Approximate values from a learned model (not first-principles results):

At the ML-r2SCAN level, Li2Fe4Ru3Rh18 in P6222 shows a heat of formation of -0.1 eV/atom.